Properties predicted by machine learning for known or invented materials (not first-principles results):

Fm-3m CoSi2(111) on P21/c LaVO4(011) was studied in ML-r2SCAN+rVV10 with HSE06 band edges (remark: this method failed a lab check), where its electron Schottky barrier equals 0.9 eV.
A neutral vacancy on the O sublattice in WNiSr₂O₆ in R3̄, #148 (O-rich) was studied in ML-r2SCAN+U, where its E_f equals 5.7 eV.
Sn₂Cu₆Ba in P4/mmm, #123 was studied in ML-PBEsol, where its E_form equals -0.1 eV per atom.
Within ML-r2SCAN, Te-doped Cu at 800 K is found to have a Gibbs energy of GB segregation of -0.9 eV.